crystal  space group  case  theory  remark  result
Sr9K2Zn4O14  C2/m  K and Zn on each other's sites, charge: 0  ML-r²SCAN  -  energy to exchange two nearby atoms 2.2 eV
lithium hydride (LiH)  Fm-3m  -  ML-r2SCAN+rVV10  without LO-TO splitting  top optical phonon 601 cm-1
B4HfMg (10-13)  P6/mmm  -  ML-r²SCAN  -  surface energy 2.6 J/m2
amorphous S16Ga23Si10Se28Te23  -  -  ML-r2SCAN+D3  a learned potential made the glass  formation energy -0.4 eV/atom
Tl3Sc2USe6  C2/m  -  ML-HSE06  -  predicted band gap 1.2 eV
Si-Ca-O-N glass (cation ratio Si:Ca = 70:30, N/(N+O) = 0.4)  -  -  ML-r2SCAN+rVV10  a learned potential made the glass  Young's modulus 111 GPa
MnFe2TiO6  Pna21  -  ML-r2SCAN+U  -  predicted band gap 1.5 eV
SiAlTaOx glass (Si:Al:Ta = 48:26:26)  -  -  ML-r²SCAN  a learned potential made the glass  predicted gap with tail states 3.8 eV